La2ZrIr3 (P63/mmc) by ML-DFT-r2SCAN => bulk modulus 137 GPa
ordered CsK$_{0.5}$Na$_{1.5}$AuO$_{2}$ (Pnnm) by ML-DFT-r2SCAN => hole effective mass m$_{p}$* 11.2 m_0
Bi$_{2}$O$_{2}$(GeO$_{3}$) (Aem2), oxygen monovacancy, in the growth limit that most favours this defect by ML-r2SCAN+rVV10 with HSE06 band edges (remark: further charges may be stable) => E$_{form}$ (E$_{F}$ at midgap) 0.20 eV
FrCrF6 (C2/m) by ML-r2SCAN+U (remark: without LO-TO splitting) => highest-frequency Γ mode without LO–TO splitting 701 1/cm
SrZn$_{2}$F$_{6}$ (Fddd) by ML-DFT-r2SCAN => static k value 8.0
Ca3InN3 (P63/m), interstitial H by ML-r2SCAN with HSE06 band edges (remark: further charges may be stable) => (+/0) charge transition level above the VBM 1.43 eV
Zr$_{2}$NbC$_{3}$ (P-3m1) by ML-DFT-r2SCAN => modulus of rigidity (G) 193 GPa
K$_{2}$Sr$_{7}$Pb$_{8}$F$_{48}$ (P1) by ML-DFT-r2SCAN => modulus of rigidity (G) 20.6 GPa